{"formula": "Ti₄ScN₄", "sg": "C2/c", "case": "(001) surface plane", "xc": "ML-r2SCAN", "workfunction [eV]": 3.2}
{"formula": "Ge₀.₁₆Te₀.₈₄ glass", "xc": "ML-r²SCAN+rVV10", "remark": "a learned potential made the glass", "modulus of elasticity [GPa]": 19}
{"formula": "K2CuGaS3", "sg": "C2/m", "xc": "ML-r²SCAN and r²SCAN+rVV10", "low-frequency dielectric constant": 8}
{"formula": "In₀.₃₇Zn₀.₂₆Ga₀.₂Zr₀.₁₇O₁.₄₅₅ glass", "xc": "ML-r2SCAN", "remark": "a learned potential made the glass", "low-frequency dielectric constant": 16}
{"formula": "Zn₀.₆₂₅Cd₀.₃₇₅S/Zn₀.₈₇₅Mg₀.₁₂₅S₀.₅Se₀.₅ interface on a (110) Si substrate", "xc": "ML-HSE06 + SOC", "remark": "this method failed a lab check", "valence-band offset (Zn₀.₆₂₅Cd₀.₃₇₅S minus Zn₀.₈₇₅Mg₀.₁₂₅S₀.₅Se₀.₅) [eV]": -0.2}
{"formula": "Ge₀.₄₇Si₀.₀₆Sb₀.₀₃Te₀.₁₁Se₀.₃₃ glass", "xc": "an ML model of a learned potential", "ρ_mass [g/cm³]": 4.7}
{"formula": "GaHf₂", "sg": "I4/mcm", "case": "(001) surface plane", "xc": "an ML model of the study of adsorption in HSE06 (starting from r²SCAN's structures)", "F adsorption energy (HSE06) [eV]": -2.7}
{"formula": "Pb₂Tm₂O₇", "sg": "Fd3̄m", "xc": "ML-r2SCAN", "electron band mass [m₀]": 0.3}
{"formula": "P-4m2 InGaSb2(100) [zincblende (110)] on P4mm BaTiO3(110)", "xc": "ML-r²SCAN+rVV10 with HSE06 band edges", "valence-band offset (InGaSb₂ minus BaTiO₃) [eV]": 3.2}
{"formula": "interface between YGa and ZnTe(001)", "xc": "ML-r2SCAN", "interfacial energy γ [J m⁻²]": -0.7}
{"formula": "Sc₂PdBaO₆", "sg": "P3̄1m", "xc": "ML-r2SCAN", "G-modulus [GPa]": 41}
{"formula": "SrSnO₃/PbTi₀.₂₅Ge₀.₇₅O₃ interface on a (001) KTaO₃ substrate", "xc": "an ML model of a dielectric-dependent hybrid + SOC", "remark": "this method failed a lab check", "valence-band offset (SrSnO₃ minus PbTi₀.₂₅Ge₀.₇₅O₃) [eV]": -1.6}
{"formula": "Ba2La2TiNb2O12", "sg": "R-3", "xc": "ML-HSE06", "estimated bandgap [eV]": 4.6}
{"formula": "TaInO₄", "sg": "P2/c", "xc": "ML-HSE06, on the structure from r²SCAN", "HSE06 electronic dielectric constant": 4.2}
{"formula": "Ga2Sn2S5", "sg": "Pna21", "xc": "ML-HSE06", "estimated bandgap [eV]": 2.4}
{"formula": "TcTmO₄Cl", "sg": "C2/m", "case": "(001) surface plane", "xc": "ML-RPBE", "N adsorption energy (RPBE) [eV]": 2.2}
{"formula": "film of TiAl(110) (P4/mmm) on HgCdTe₂(100) (P4̄m2) [zincblende (110)]", "xc": "ML-r²SCAN+rVV10 with HSE06 band edges", "remark": "this method failed a lab check", "Ec − EF at the interface [eV]": -0.4}
{"formula": "SnTe(110) (Fm3̄m)/Na₂S(110) (Fm3̄m) interface, lattice match 3", "xc": "ML-r²SCAN+rVV10", "remark": "this method failed a lab check", "W_sep [J m⁻²]": 0.5}
{"formula": "Si₀.₈₉Ta₀.₁₁O₂.₀₅₅ glass", "xc": "ML-r2SCAN", "remark": "a learned potential made the glass", "per-atom formation energy [eV atom⁻¹]": -2.9}
{"formula": "CaSe₂Bi₂", "sg": "P4/nmm", "case": "(100) surface plane", "xc": "ML-r²SCAN+rVV10", "E_surf [J m⁻²]": 0.4}
{"formula": "SnS₂(0001) (P3̄m1)/BaSnO₃(110) (Pm3̄m) interface", "xc": "ML-r²SCAN+rVV10", "remark": "this method failed a lab check", "W_sep [J m⁻²]": 0.3}
{"formula": "MgIn₂Se₄ in bilayer form", "xc": "ML-r²SCAN+rVV10", "remark": "this method failed a lab check", "work of separation W_sep [J m⁻²]": 0.26}
{"formula": "In₂B", "sg": "R3̄m", "case": "(213̄1) surface plane", "xc": "ML-r2SCAN", "adsorption energy E_ads of H at the r2SCAN level [eV]": 0.0}
{"formula": "MgSiF6", "sg": "R-3", "case": "(11-20) surface, from the bulk band edges", "xc": "ML-r²SCAN+U", "ionisation energy [eV]": 11.1}